Estimated by a model fitted to DFT

Formula & System & Theory & Remark & Transition level above valence band (-2/-3) [eV] \\
\hline
monoclinic hafnium oxide & Ta–Fe defect pair (Ta$_{\mathrm{Hf}}$–Fe$_{\mathrm{i}}$) & ML-HSE & shallow levels aren't counted & 5.68 \\